A machine-learned model estimated all of the following values to approximate the stated functional; they are not calculations or measurements. Some random noise has been added.

We report the ML-estimated HSE06 neutral-pair binding energy (positive when the pair is more stable than its separate neutral parts) for bixbyite Y2O3 with one C atom in place of a host O atom sitting right next to substitutional Ga on the Y site as 1.1 eV.
ML-estimated HSE06 | a pair of adjacent defects in La2O3 (P-3m1) comprising one Sb atom in place of a host O atom and a single F interstitial | association energy (energy released on pairing, with all species neutral) | 0.8 eV
Checked the ML-estimated r2SCAN dopant segregation energy (positive if the dopant prefers the semiconductor interior to every interface site) for a single Ni interstitial at the interface of V5Si3 on SiGe(001) (remark: an idealized interface) and got about -2.1 eV.
Note on the VSi2/Ge(001) interface with a single S interstitial (remark: an idealized interface): segregation energy with ML-estimated r2SCAN is -2.8 eV.
For the impurity-modified work of separation of Au(111) on Co-ended FeSi-type CoSi(111) with an amount of N equivalent to 0.85 ML where the two meet (remark: not checked against measurements), ML-estimated r2SCAN yields 0.6 J/m².
We consider germanium containing Ti occupying one Ge site and substitutional Fe as nearest neighbours, for which the ML-estimated HSE06 defect binding energy (pair and separate parts all uncharged, positive means bound) is about 1.3 eV.
For reference, the ML-estimated r2SCAN segregation energy per atom (most stable interface position minus a position inside the semiconductor) for the Cl_i defect at the interface of Pb on Si(001) (remark: an idealized interface) is -5.0 eV.
Within the ML-estimated r2SCAN approximation, the work of separation for Co(0001) on AlN(10-10) (wurtzite structure) with 4.1 atoms of Cl per square nanometre between them (remark: not checked against measurements) takes the value 0.21 J/m2.
Note on Pt occupying one Ge site and Mg substituting for Ge on neighbouring sites in SiGe: pair dissociation energy (energy needed to split the neutral pair into isolated neutral defects) with ML-estimated HSE06 is 0.60 eV.
Going by ML-estimated r2SCAN, the segregation energy per dopant atom for the amorphous SiO1.22N0.52/Si(001) heterointerface hosting Hf at an interstitial site (remark: an idealized interface; a learned potential made the glass) should be about -1.1 eV.
The short answer is that the ML-estimated HSE06 pair stabilization energy (energy saved by combining two neutral defects into a neutral complex) for a pair of adjacent defects in bixbyite In2O3 comprising C occupying one O site and the Mo-on-In substitution is about 1.9 eV.
For the segregation energy (final minus initial energy as the dopant leaves the semiconductor interior for the best interface site) of an interface between V3Rh (relaxed from COD 1538188) and Ge(111) containing the Mo interstitial (remark: an idealized interface), ML-estimated r2SCAN yields -3.70 eV.
When the Ta_i defect adjacent to an extra Zn atom between lattice sites in SnO is treated with ML-estimated HSE06, the defect-pair binding energy (all species neutral, positive for attraction) is 0.8 eV.
Checked the ML-estimated r2SCAN relaxed film-substrate work of separation for Tl(0001) on W2C(101) (ζ-Fe2N structure) with 11.8 atoms/nm² of Ti between them (remark: not checked against measurements) and got 1.9 J/m².
